Estimated by a model fitted to DFT

compound; functional; remark; result
hexagonal LaCu2(0001)/hexagonal Tm(10-11) interface; ML-estimated r²SCAN+rVV10; -; interface separation energy 2.97 J m⁻²
TaN(10-10) [P-62m]/tetragonal CuGaS2(101) interface; ML-estimated r²SCAN+rVV10; this method failed a lab check: work of separation; interface separation energy 2.16 J m⁻²
cubic V(110)/rhombohedral Ge4As2Te7(0001) interface; ML-estimated r²SCAN+rVV10; this method failed a lab check: work of separation; interface separation energy 2.26 J m⁻²
tetragonal ZrSiS(001)/tetragonal Cu2CdGeSe4(001) interface; ML-estimated r²SCAN+rVV10; this method failed a lab check: work of separation; interface separation energy 0.36 J m⁻²
tetragonal SrNb4O6(001)/cubic Ir3Ge7(100) interface; ML-estimated r²SCAN+rVV10; -; interface separation energy 1.55 J m⁻²
Ir(001) on a MoB(110) (α-MoB type) substrate; ML-estimated r²SCAN+rVV10; this method has passed no lab check, and failed one on pairs that react; work of interfacial separation per unit area 5.15 J m⁻²
Fm-3m Al(100) on Im-3m Nb(100); ML-estimated r²SCAN+rVV10; -; interface separation energy 3.91 J m⁻²
tetragonal ZrH2(101)/tetragonal KrF2(112) interface; ML-estimated r²SCAN+rVV10; this method failed a lab check: work of separation; interface separation energy 5.58 J m⁻²
TaN(10-11) [P-62m]/orthorhombic PbBr2(001) interface; ML-estimated r²SCAN+rVV10; this method failed a lab check: work of separation; interface separation energy 0.99 J m⁻²
hexagonal PtSn(10-11)/hexagonal MnTe(10-10) interface; ML-estimated r²SCAN+rVV10; this method failed a lab check: work of separation; interface separation energy 1.48 J m⁻²
cubic YRh2(100)/cubic ZrRu(100) interface; ML-estimated r²SCAN+rVV10; -; interface separation energy 4.42 J m⁻²
P-62m Pt2Ge(10-11) on P21/c ZrO2(11-1); ML-estimated r²SCAN+rVV10; this method failed a lab check: work of separation; interface separation energy 1.28 J m⁻²
Fm-3m Li2S(110) on C2/m HgCdO2(11-1); ML-estimated r²SCAN+rVV10; -; interface separation energy 0.86 J m⁻²
tetragonal TiAl3(101)/tetragonal Na2HgO2(110) interface; ML-estimated r²SCAN+rVV10; this method failed a lab check: work of separation; interface separation energy 3.22 J m⁻²
orthorhombic Sb2S3(100)/tetragonal AlInP2(112) [zincblende (110)] interface; ML-estimated r²SCAN+rVV10; -; interface separation energy 0.43 J m⁻²
P42/mnm CoGa3(111) on Pnma MgB4(100); ML-estimated r²SCAN+rVV10; this method failed a lab check: work of separation; interface separation energy 1.61 J m⁻²
P63/mmc Ru(10-11) on P-31m CaSb2O6(11-20); ML-estimated r²SCAN+rVV10; this method failed a lab check: work of separation; interface separation energy 2.82 J m⁻²
cubic Au(110)/cubic PdAs2(110) interface; ML-estimated r²SCAN+rVV10; -; interface separation energy 2.06 J m⁻²
R-3m Pt3Te4(0001) on P41212 TeO2(110); ML-estimated r²SCAN+rVV10; this method failed a lab check: work of separation; interface separation energy 0.22 J m⁻²
hexagonal ZrB2(11-20)/cubic Ge(111) interface; ML-estimated r²SCAN+rVV10; this method failed a lab check: work of separation; interface separation energy 2.71 J m⁻²
tetragonal Zr3Si(100)/monoclinic Pd7Se2(10-1) interface; ML-estimated r²SCAN+rVV10; -; interface separation energy 4.31 J m⁻²
hexagonal InGaO3(10-12)/tetragonal CdSiAs2(110) interface; ML-estimated r²SCAN+rVV10; -; interface separation energy 1.54 J m⁻²
hexagonal WC(10-10)/cubic LuPd(100) interface; ML-estimated r²SCAN+rVV10; -; interface separation energy 4.49 J m⁻²
NiAl(110) on PbWO4(101) (scheelite structure); ML-estimated r²SCAN+rVV10; this method failed a lab check: a work of adhesion's change between two substrates; work of interfacial separation per unit area 0.7 J m⁻²
Pbcm TlF(100) on I-42d CuBS2(101); ML-estimated r²SCAN+rVV10; -; interface separation energy 0.43 J m⁻²
tetragonal AlInP2(100) [zincblende (110)]/monoclinic Al2O3(100) interface; ML-estimated r²SCAN+rVV10; -; interface separation energy 0.44 J m⁻²
hexagonal Pt2B(0001)/cubic Ta(100) interface; ML-estimated r²SCAN+rVV10; -; interface separation energy 4.81 J m⁻²
trigonal ZrTe2(0001)/cubic ScNi2(111) interface; ML-estimated r²SCAN+rVV10; -; interface separation energy 1.59 J m⁻²
tetragonal Sn(100)/hexagonal ScB2(11-20) interface; ML-estimated r²SCAN+rVV10; -; interface separation energy 2.24 J m⁻²
V(110) on a Sb2O3(100) (valentinite type) substrate; ML-estimated r²SCAN+rVV10; this method failed a lab check: a work of adhesion's change between two substrates; work of interfacial separation per unit area 1.06 J m⁻²
I4/m Ti5Te4(110) on P3221 SiO2(10-10); ML-estimated r²SCAN+rVV10; this method failed a lab check: work of separation; interface separation energy 1.61 J m⁻²
trigonal PtSe2(0001)/cubic C(110) interface; ML-estimated r²SCAN+rVV10; this method failed a lab check: work of separation; interface separation energy 0.63 J m⁻²